crystal  space group  case  method  remark  result
Gd1 H2 O6 P2 Rb1  P63mc  -  ML-r2SCAN+U  without LO-TO splitting  highest-frequency Γ mode without LO–TO splitting 2534 cm-1
C13H12F3IN2(001)  P-1  -  ML-r2SCAN+rVV10  -  γ_surf 0.09 J m⁻²
barium in silver at 600 K  -  -  ML-r2SCAN meta-GGA  -  grain boundary segregation free energy -1.36 eV
ML GaSe on a W(110) electrode  -  -  ML-r2SCAN+rVV10 with HSE06 band edges  this method failed a lab check  φBn 1.14 eV
melt-quenched amorphous Se0.53Ge0.2S0.18Si0.09  -  -  ML-r2SCAN+D3  a learned potential made the glass  predicted Eg (without band tails) 1.94 eV
As4 H8 S11  P-3m1  -  ML-r2SCAN+rVV10  -  CBM effective mass 0.82 m0
SnO2-terminated BaSnO3(001)–Pd(001) interface  -  -  ML-r2SCAN+rVV10  this method failed a lab check  work of interfacial separation per unit area 1.84 J m⁻²
Ac8 Hg15 La12 O45  P-4m2  -  ML-r2SCAN meta-GGA  -  low-frequency dielectric constant 16.5
Sb1 Sc2 Se1  P4/mmm  Se and Sc on each other's sites, charge: 0  ML-r2SCAN meta-GGA  -  close anti-site pair energy 6.73 eV
melt-quenched amorphous Si0.76Ti0.24Ox  -  -  ML-r2SCAN meta-GGA  a learned potential made the glass  predicted bandgap with tail states 3.68 eV
tetragonal CdZnTe2(100) [zincblende (110)]/tetragonal YPO4(100)  -  -  ML-r2SCAN+rVV10 with HSE06 band edges  -  VBM of CdZnTe2 relative to YPO4 3.68 eV
β-Ga2O3/β-(Al0.625Ga0.375)2O3 heterojunction grown on β-Ga2O3(001)  -  -  an ML model of a dielectric-dependent hybrid with spin–orbit coupling  this method failed a lab check  CBM of β-Al1.25Ga0.75O3 relative to β-Ga2O3 1.09 eV
C2/m MgMoO4(110) on R3m InSe(0001)  -  -  ML-r2SCAN+rVV10 with HSE06 band edges  -  VBM of MgMoO4 relative to InSe -2.23 eV
CaCu2Sn2Te4  Cm  -  ML-r2SCAN+rVV10  without LO-TO splitting  highest-frequency Γ mode without LO–TO splitting 189 cm-1
Pna21 MgSiN2(120) on P-421m BaTe3(001)  -  -  ML-r2SCAN+rVV10 with HSE06 band edges  -  VBM of MgSiN2 relative to BaTe3 -1.10 eV
Ba3 Ca4 O7  Immm  Ca_{i} defect  ML-r2SCAN with HSE06 band edges  further charges may be stable  trap level Et − Ev (1+/0) 3.93 eV